Estimates, from a fitted model

Each compound, then its ML-estimated Debye temperature [K]
cubic YSbGa (F-43m, No. 216), 263
tetragonal EuSn0.97In0.03P (P4/nmm, No. 129), 225
La2Zn6Si3, 369
La(InRh)2, 199
AsIrN, 449
Zn11Co3, 357
Zr2NiAlSb2, 344
tetragonal LaYTeSeO (P4/nmm, No. 129), 222
Cr2SnC, 374
NaSi3Pd, 362
PtAlPd, 291
Gd2Pd3Si, 238
TmOs2, 272
SrPdCu4, 297
Ru6Ge2.18P0.82, 338
ErB2Fe, 501
PrMgGe4, 283
Ga0.8Ir0.2, 288
SrRu4Si12, 553
YCdCu4, 294
TbGe6Ru6, 383
TmFe4Al8, 502
BiCl, 117
SrAl, 271
hexagonal CdBi (P6_3/mmc, No. 194), 116
Er2AlAu2, 210
TmSnPt2, 238
MgRu6Si6, 478
NbTe0.7Se1.3, 190
orthorhombic Lu0.7Sc0.3MnSi (Pnma, No. 62), 367
hexagonal KN8 (P6_222, No. 180), 277
Zr5GaSb3, 321